Machine-learning estimates, not calculations

Compound; Symmetry; Case; Theory; Remark; Result
wurtzite AlN; P63mc; Ga on Al's site next to Mo on Al's site; ML-estimated HSE06; -; binding energy (positive if they attract) (Ga_Al(0) + Mo_Al(+2) → Ga_Al–Mo_Al(+2)) -0.04 eV
β-Ga2O3; -; Fe on Ga's site next to Sc on Ga's site; surrogate HSE06; -; stabilization energy of the pair in Fe_Ga(+1) + Sc_Ga(0) → Fe_Ga–Sc_Ga(+1) 0.11 eV
tetragonal GeO2; -; Mg on Ge's site next to interstitial F; ML-HSE06; -; stabilization energy of the pair in Mg_Ge(-2) + F_i(-1) → Mg_Ge–F_i(-3) -0.34 eV
zinc-blende AlAs; F-43m; Si_Al substitution next to a Cu interstitial; ML-HSE06; -; defect-pair binding energy for Si_Al(+1) + Cu_i(-1) → Si_Al–Cu_i(0) 0.8 eV
anatase TiO2; -; complex of C replacing an O atom and Zr on the Ti site; estimated HSE06; shallow levels aren't counted; transition level above valence band (+1/-2) 3.28 eV
h-BN; P63/mmc; As on N's site next to Zn on B's site; estimated HSE06; -; binding energy for E_F pinned at mid-gap 0.53 eV
silicon; -; complex of Pd at a Si site and Pt at a Si site; ML-estimated HSE06; shallow levels aren't counted; thermodynamic 0/-1 level above the valence band 0.83 eV
sphalerite-type CdTe; -; nearest-neighbour configuration of substitutional Cl on the Te site and an extra Cr atom between lattice sites; estimated HSE06; shallow levels aren't counted; +2/+1 thermodynamic level below the CBM 1.02 eV